compound & symmetry & theory & formation energy [eV per atom] \\
\hline
GeB3As3Se2O15 & #12 & ML-r2SCAN+rVV10 & -1.60 \\